Compound	Symmetry	Functional	Result
HoFeNi	No. 38	ML-r²SCAN, from the Fermi surface	mean free-carrier plasma frequency ω$_{pl}$ 2.5 eV
Ba12NiSn2TeAu5	Fmmm	ML-r²SCAN+rVV10	plasma energy ħω_p 1.5 eV
Ca$_{3}$Ag$_{3}$Au	No. 148	ML-DFT-r2SCAN	plasma energy ħω_p 3.6 eV
Ba9In3Ni2Pd2	Pmm2	ML-r²SCAN, from the Fermi surface	mean free-carrier plasma frequency ω$_{pl}$ 1.7 eV
Ca$_{5}$Zn$_{2}$Ge$_{5}$	No. 71	ML-DFT-r2SCAN	plasma energy ħω_p 2.6 eV
Ir$_{2}$Te$_{3}$	No. 167	ML-DFT-r2SCAN	plasma energy ħω_p 1.4 eV
Ba$_{3}$SrAg$_{3}$Ru	No. 6	ML-DFT-r2SCAN	plasma energy ħω_p 2.1 eV
PmYU$_{2}$P$_{4}$	No. 10	ML-DFT-r2SCAN	plasma energy ħω_p 2.3 eV
TaTi$_{3}$N$_{3}$	No. 139	ML-DFT-r2SCAN	plasma energy ħω_p 4.9 eV
Y$_{8}$Ge$_{4}$Pd$_{7}$	No. 99	ML-DFT-r2SCAN	plasma energy ħω_p 2.5 eV
cementite-type Pd$_{3}$P	-	ML-DFT-r2SCAN	plasma energy ħω_p 3.4 eV
Ti$_{2}$IrB$_{2}$	No. 127	ML-DFT-r2SCAN	plasma energy ħω_p 3.8 eV
HfZr2O	Pnna	ML-DFT-r2SCAN	plasma energy ħω_p 2.9 eV
SrRhAgSb2	P4/nmm	ML-r²SCAN+rVV10	plasma energy ħω_p 4.1 eV
Au5ZnPd	Cmcm	ML-DFT-r2SCAN	plasma energy ħω_p 6.3 eV
Mg$_{3}$TiRu$_{4}$	No. 166	ML-DFT-r2SCAN	plasma energy ħω_p 5.3 eV
Hf$_{3}$ScAl$_{9}$Ir$_{7}$Pt$_{12}$	No. 66	ML-DFT-r2SCAN	plasma energy ħω_p 3.3 eV
Sr$_{2}$YbAg$_{5}$S$_{6}$	No. 12	ML-DFT-r2SCAN	plasma energy ħω_p 0.9 eV
Cr$_{11}$Co$_{4}$	No. 136	ML-DFT-r2SCAN	plasma energy ħω_p 1.6 eV
Pd$_{4}$Au$_{4}$Zn	No. 139	ML-DFT-r2SCAN	plasma energy ħω_p 6.0 eV
MgHf$_{5}$Sb$_{6}$	No. 166	ML-DFT-r2SCAN	plasma energy ħω_p 3.5 eV
Zr$_{8}$Ga$_{2}$Si$_{4}$Se$_{3}$	No. 64	ML-DFT-r2SCAN	plasma energy ħω_p 2.3 eV
LaCa$_{2}$Pd	No. 63	ML-r²SCAN+rVV10	plasma energy ħω_p 2.3 eV
HfNbMo	No. 42	ML-DFT-r2SCAN	plasma energy ħω_p 5.4 eV